Estimated by a model fitted to DFT

niobium nitride (10-10) [P-6m2] on vanadium(110) [Im-3m]
functional: estimated r²SCAN+rVV10
ideal work of separation (W_sep): 5 J m-2

Mo3Ge(111) [Pm-3n] on dihafnium sulfide (10-10) [P63/mmc]
functional: estimated r²SCAN+rVV10
ideal work of separation (W_sep): 3.1 J m-2

diplatinum silicide (112) [I4/mmm] on cadmium(0001) [P63/mmc]
functional: estimated r²SCAN+rVV10
ideal work of separation (W_sep): 2 J m-2

zinc(0001) coating on ruthenium dioxide (110)
functional: estimated r²SCAN+rVV10
remark: this method has passed no lab check, and failed one on pairs that react
separation work: 1.6 J m-2

HfIr3(100) [Pm-3m] on strontium zirconate (100) [Pm-3m]
functional: estimated r²SCAN+rVV10
remark: this method failed a lab check: work of separation
ideal work of separation (W_sep): 1.9 J m-2

ruthenium aluminide (110) coating on barium oxide (110)
functional: estimated r²SCAN+rVV10
remark: this method failed a lab check: a work of adhesion's change between two substrates
separation work: 1.3 J m-2

iridium monosilicide (101) [Pnma] on IrGe4(0001) [P3121]
functional: estimated r²SCAN+rVV10
ideal work of separation (W_sep): 2.5 J m-2

Sr2Nb5O9(001) [P4/mmm] on lead telluride (100) [Fm-3m]
functional: estimated r²SCAN+rVV10
remark: this method failed a lab check: work of separation
ideal work of separation (W_sep): 0.8 J m-2

SmRh(111) [Pm-3m] on CaMg2As2(10-11) [P-3m1]
functional: estimated r²SCAN+rVV10
remark: this method failed a lab check: work of separation
ideal work of separation (W_sep): 1.7 J m-2

tantalum(110) coating on cobalt disilicide (110)
functional: estimated r²SCAN+rVV10
remark: this method has passed no lab check, and failed one on pairs that react
separation work: 4.4 J m-2

Pm-3m RuAl(110) on Imma NiFe2O4(100) [spinel (110)]
functional: estimated r²SCAN+rVV10
remark: this method failed a lab check: work of separation
ideal work of separation (W_sep): 2.2 J m-2

erbium antimonide (100) [Fm-3m] on Bi2GeTe4(0001) [R-3m]
functional: estimated r²SCAN+rVV10
remark: this method failed a lab check: work of separation
ideal work of separation (W_sep): 0.4 J m-2

PdHg(110) [P4/mmm] on zinc cyanamide (100) [I-42d]
functional: estimated r²SCAN+rVV10
remark: this method failed a lab check: work of separation
ideal work of separation (W_sep): 0.5 J m-2

Pd3Te2(010) [Cmcm] on titanium diantimonide (112) [I4/mcm]
functional: estimated r²SCAN+rVV10
ideal work of separation (W_sep): 1.7 J m-2

Hf5Si3(10-11) [P63/mcm] on Pm(0001) [P63/mmc]
functional: estimated r²SCAN+rVV10
ideal work of separation (W_sep): 2.6 J m-2

PtAl(110) [P213] on dicobalt silicide (100) [Pnma]
functional: estimated r²SCAN+rVV10
ideal work of separation (W_sep): 4 J m-2

Pm-3m LuMg(110) on Fm-3m TiC(100)
functional: estimated r²SCAN+rVV10
ideal work of separation (W_sep): 2.9 J m-2

CuAu3(100) [Pm-3m] on ruthenium diboride (110) [Pmmn]
functional: estimated r²SCAN+rVV10
ideal work of separation (W_sep): 3.1 J m-2

P63/mmc Pt2Si3(0001) on Pm-3m CuAu3(111)
functional: estimated r²SCAN+rVV10
ideal work of separation (W_sep): 2.3 J m-2

tantalum nitride (10-10) [P-6m2] on aluminum(110) [Fm-3m]
functional: estimated r²SCAN+rVV10
ideal work of separation (W_sep): 2.1 J m-2

Im-3m Na(100) on Fm-3m MgS(100)
functional: estimated r²SCAN+rVV10
remark: this method failed a lab check: work of separation
ideal work of separation (W_sep): 0.4 J m-2

aluminum(100) [Fm-3m] on SrTiN2(001) [P4/nmm]
functional: estimated r²SCAN+rVV10
remark: this method failed a lab check: work of separation
ideal work of separation (W_sep): 1.2 J m-2

hafnium(0001) coating on lanthanum hexaboride (111)
functional: estimated r²SCAN+rVV10
remark: this method has passed no lab check, and failed one on pairs that react
separation work: 3.1 J m-2

Nb3Al2C(100) [P4132] on zirconium germanate (001) [I41/a]
functional: estimated r²SCAN+rVV10
remark: this method failed a lab check: work of separation
ideal work of separation (W_sep): 2.2 J m-2